# Neural-network predictions for real and hypothetical materials

Compound & Space group & Theory & Result \\
\hline
UNb3Ga3Ir2 & I4/mmm & ML-r2SCAN meta-GGA & plasma energy ħω_p 2.42 eV \\
Ge4 La3 Ni4 & I-43m, no. 217 & ML-r2SCAN meta-GGA & plasma energy ħω_p 2.40 eV \\
ZrPd6Cu & P4/mmm & ML-r²SCAN, from the Fermi surface & ⟨ωp⟩ 4.28 eV \\
C1 Sc4 Si1 Sn1 & Cmcm, no. 63 & ML-r2SCAN meta-GGA & plasma energy ħω_p 1.10 eV \\
Ba1 Sn1 Y1 & P4/nmm, no. 129 & ML-r2SCAN meta-GGA & plasma energy ħω_p 1.12 eV \\
Ta4Zr & I4/mmm & ML-r2SCAN meta-GGA & plasma energy ħω_p 6.61 eV \\
Ga2 Mn1 Rh3 & P-3m1, no. 164 & ML-r2SCAN meta-GGA & plasma energy ħω_p 3.98 eV \\
Au6 Mn5 Pt1 & Immm, no. 71 & ML-r2SCAN meta-GGA & plasma energy ħω_p 4.46 eV \\
Ni1 Rh2 S4 & C2/m, no. 12 & ML-r2SCAN meta-GGA & plasma energy ħω_p 1.49 eV \\
Y3ScHf2As6 & C2/m & ML-r²SCAN+rVV10 & plasma energy ħω_p 4.36 eV \\
Co8 Mg1 Pu1 & C2/m, no. 12 & ML-r2SCAN meta-GGA & plasma energy ħω_p 3.05 eV \\
Ga1 Hf1 Zn1 & P-6m2, no. 187 & ML-r2SCAN meta-GGA & plasma energy ħω_p 4.39 eV \\